Cs$_{2}$HfBr$_{4}$F$_{2}$ (C2/m) by ML-HSE06 -> estimated least direct gap with spin-orbit coupling 4.6 eV
C$_{6}$H$_{7}$BrINO$_{4}$ (P$\bar{1}$) by ML-r2SCAN+rVV10 -> estimated least direct gap with spin-orbit coupling 3.1 eV
Rb$_{3}$Ta$_{3}$O$_{6}$(BO$_{3}$)$_{2}$ (P$\bar{6}$2m) by ML-HSE06 -> estimated least direct gap with spin-orbit coupling 4.4 eV
Hg$_{3}$SiTe$_{2}$F$_{6}$ (P$\bar{3}$m1) by ML-r2SCAN+rVV10 -> estimated least direct gap with spin-orbit coupling 3.0 eV
TlCaI$_{2}$F (P2$_{1}$/m) by ML-HSE06 -> estimated least direct gap with spin-orbit coupling 3.8 eV
LaAsAuO$_{3}$ (P2$_{1}$/m) by ML-r2SCAN+rVV10 -> estimated least direct gap with spin-orbit coupling 1.2 eV
NaMg$_{2}$ReN$_{4}$ (P$\bar{3}$1c) by ML-r²SCAN -> estimated least direct gap with spin-orbit coupling 2.7 eV
Na2CeF6 (sodium cerium fluoride) (No. 136) by ML-HSE06 -> estimated least direct gap with spin-orbit coupling 5.1 eV